Estimates, from a fitted model

# ML-estimated band gap [electronvolts]; ML-estimated formation enthalpy [eV/atom]
Zn0.05Cd0.45In2.25Ag0.25Te4 | 0.78 -0.40
Tl2HgSb4S8 | 1.66 -0.32
Ba2As1.78Bi0.22S5 | 1.91 -1.23
Ba2ScVO6 (Fm-3m) | 2.46 -3.31
Ba2Mg(AlO2)6 (R-3) | 6.71 -3.43
NaYSe2 (R-3m) | 3.23 -1.95
Sm4PrErS9 | 2.06 -2.34
Li2Cd3Se4O11.28Cl0.72 (P-1) | 4.69 -1.33
Cd0.9Ni0.1O | 2.29 -1.29
Pb4In3S8Cl | 1.69 -0.68
Hg3Te3IO12 | 2.88 -0.92
Pr0.96La0.04PS4 | 3.14 -1.29
Li0.2H9C9.8BrO3 | 3.36 -0.22
LaNi3Fe4O12 (Im-3) | 1.23 -1.79
Os2S3Tl | 0.80 -0.37
Cs2Sr3(I2O7)2 | 4.12 -1.56